Machine-learning estimates, not calculations

Q: What does ML-estimated HSE give for a complex of a chlorine-for-carbon substitution and a selenium-for-silicon substitution in zinc-blende SiC?
A: The binding energy (positive if they attract) (Cl_C(+1) + Se_Si(+1) + e⁻ → Cl_C–Se_Si(+1)) is 1.63 eV.

Task: estimate the ML-r²SCAN result for vanadium interstitial migration in monoclinic ZrO2 (q=+2).
Answer: migration barrier 2.7 eV